ZrSi(001) [Cmcm]/Ti$_{3}$Se$_{4}$(11$\bar{2}$0) [P6$_{3}$/m] junction by ML-r2SCAN+rVV10 (remark: this method failed a lab check) -> work of interfacial separation 1.3 J/m²
P-6m2 WC(10-10) on I-4 ZnGa2S4(100) by ML-r2SCAN+rVV10 (remark: this method failed a lab check) -> work of interfacial separation 0.7 J/m²
SrO$_{2}$(001) [I4/mmm]/CaMg$_{2}$N$_{2}$(0001) [P$\bar{3}$m1] junction by ML-r2SCAN+rVV10 (remark: this method failed a lab check) -> work of interfacial separation 0.8 J/m²
Fm-3m NaCl(100) on I4/mmm PbF4(001) by ML-r2SCAN+rVV10 (remark: this method failed a lab check) -> work of interfacial separation 0.3 J/m²
Nb$_{3}$Te(110) [Pm$\bar{3}$n]/SnSe(100) [Pnma] junction by ML-r2SCAN+rVV10 (remark: this method failed a lab check) -> work of interfacial separation 2.8 J/m²
KI(110) [Fm$\bar{3}$m]/SrH$_{2}$(100) [Pnma] junction by ML-r2SCAN+rVV10 (remark: this method failed a lab check) -> work of interfacial separation 0.3 J/m²
ZrSiS(001) [P4/nmm]/Hf$_{3}$Ge$_{2}$(100) [P4/mbm] junction by ML-r2SCAN+rVV10 (remark: this method failed a lab check) -> work of interfacial separation 1.8 J/m²
MoSe$_{2}$(0001) [P6$_{3}$/mmc]/Ti$_{2}$AlN(0001) [P6$_{3}$/mmc] junction by ML-r2SCAN+rVV10 (remark: this method failed a lab check) -> work of interfacial separation 1.9 J/m²
MgS(100) [Fm$\bar{3}$m]/V$_{3}$Si(100) [Pm$\bar{3}$n] junction by ML-r2SCAN+rVV10 (remark: this method failed a lab check) -> work of interfacial separation 1.7 J/m²
BaPd(111) [Cmcm]/Ba$_{3}$In$_{2}$O$_{6}$(001) [I4/mmm] junction by ML-r2SCAN+rVV10 (remark: this method failed a lab check) -> work of interfacial separation 1.1 J/m²
InSb(100) [F$\bar{4}$3m]/W(100) [Im$\bar{3}$m] junction, coincidence cell 3 by ML-r2SCAN+rVV10 (remark: this method failed a lab check) -> work of interfacial separation 3.3 J/m²
PtSn(10$\bar{1}$0) [P6$_{3}$/mmc]/La$_{2}$O$_{3}$(0001) [P$\bar{3}$m1] junction by ML-r2SCAN+rVV10 (remark: this method failed a lab check) -> work of interfacial separation 0.8 J/m²
Li$_{3}$Sb(110) [Fm$\bar{3}$m]/CsF(100) [Fm$\bar{3}$m] junction by ML-r2SCAN+rVV10 (remark: this method failed a lab check) -> work of interfacial separation 0.5 J/m²
Pm-3m SrHg(110) on I4/mcm CsN3(110) by ML-r2SCAN+rVV10 (remark: this method failed a lab check) -> work of interfacial separation 0.3 J/m²
ScPdSb(110) [F$\bar{4}$3m]/GaP(110) [F$\bar{4}$3m] junction by ML-r2SCAN+rVV10 (remark: this method failed a lab check) -> work of interfacial separation 1.3 J/m²
Rb$_{2}$PtC$_{2}$(10$\bar{1}$0) [P$\bar{3}$m1]/XeF$_{2}$(101) [I4/mmm] junction by ML-r2SCAN+rVV10 (remark: this method failed a lab check) -> work of interfacial separation 0.9 J/m²
Ir$_{3}$Si(001) [I4/mcm]/Cu$_{3}$VSe$_{4}$(110) [P$\bar{4}$3m] junction by ML-r2SCAN+rVV10 (remark: this method failed a lab check) -> work of interfacial separation 2.1 J/m²
I-42m Zr3GeO8(001) on P42/mnm TiO2(101) by ML-r2SCAN+rVV10 (remark: this method failed a lab check) -> work of interfacial separation 2.7 J/m²
CaMg$_{2}$As$_{2}$(10$\bar{1}$1) [P$\bar{3}$m1]/MgO(100) [Fm$\bar{3}$m] junction by ML-r2SCAN+rVV10 (remark: this method failed a lab check) -> work of interfacial separation 0.6 J/m²
Pbcn Mo2C(010) on Fm-3m Al(100) by ML-r2SCAN+rVV10 (remark: this method failed a lab check) -> work of interfacial separation 4.0 J/m²
Cu$_{2}$GeTe$_{3}$(121) [Imm2]/YSF(0001) [P6$_{3}$/mmc] junction by ML-r2SCAN+rVV10 (remark: this method failed a lab check) -> work of interfacial separation 0.5 J/m²
NaBr(110) [Fm$\bar{3}$m]/GeTe(11$\bar{2}$0) [R3m] junction by ML-r2SCAN+rVV10 (remark: this method failed a lab check) -> work of interfacial separation 0.3 J/m²
I41/amd Sn(100) on I-4 Cu2ZnSnS4(001), fit 2 by ML-r2SCAN+rVV10 (remark: this method failed a lab check) -> work of interfacial separation 1.0 J/m²
PtGe(001) [Pnma]/CuGaS$_{2}$(110) [I$\bar{4}$2d] junction by ML-r2SCAN+rVV10 (remark: this method failed a lab check) -> work of interfacial separation 1.0 J/m²